A fitted model's guesses for possibly hypothetical materials (not first-principles results).

We ran ML-r²SCAN on CePdCd (P6̄2m) and found that its ε_2 at 3 eV excluding the intraband (Drude) term is 9. When La₄ZnGaC₂ (P6̄m2) is calculated with ML-r²SCAN, the ε_2 at 3 eV excluding the intraband (Drude) term is 9. We ran ML-r²SCAN on Ni₂Pt₄Si (P4/mmm) and found that its ε_2 at 3 eV excluding the intraband (Drude) term is 12. When AgSn₂Bi₃ (P4₃32) is calculated with ML-r2SCAN+rVV10, the ε_2 at 3 eV excluding the intraband (Drude) term is 14. When Li₆Nb₃V₃Re₅Mo₃ (C2) is calculated with ML-r²SCAN, the ε_2 at 3 eV excluding the intraband (Drude) term is 22. When Ba₃Ru₂O₇ (I4/mmm) is calculated with ML-r²SCAN, the ε_2 at 3 eV excluding the intraband (Drude) term is 2.7. When Pt₂TiAu (R3m) is calculated with ML-r²SCAN, the ε_2 at 3 eV excluding the intraband (Drude) term is 22. We ran ML-r²SCAN on Na₂Ni₃AgAl₂ (P3m1) and found that its ε_2 at 3 eV excluding the intraband (Drude) term is 7.0. We ran ML-r²SCAN on CaMg₁₄Cu₅Si₂ (Amm2) and found that its ε_2 at 3 eV excluding the intraband (Drude) term is 9. When La₃Rh₂Sn₄ (C2/m) is calculated with ML-r²SCAN, the ε_2 at 3 eV excluding the intraband (Drude) term is 13. We ran ML-r²SCAN on Mg₅Pd₄Ir (P4/mmm) and found that its ε_2 at 3 eV excluding the intraband (Drude) term is 7.5. When Zr₅Fe (P4/mmm) is calculated with ML-r²SCAN, the ε_2 at 3 eV excluding the intraband (Drude) term is 16. We ran ML-r²SCAN on Sr₉InGa₂Fe₆ (Pmma) and found that its ε_2 at 3 eV excluding the intraband (Drude) term is 7.4. We ran ML-r²SCAN on BiAsPd₁₀ (Cmc2₁) and found that its ε_2 at 3 eV excluding the intraband (Drude) term is 12. We ran ML-r²SCAN on Rh₂PtZn₃ (P3̄m1) and found that its ε_2 at 3 eV excluding the intraband (Drude) term is 11. We ran ML-r²SCAN on Mg₂Ir₅VSb₂ (P4/mbm) and found that its ε_2 at 3 eV excluding the intraband (Drude) term is 17.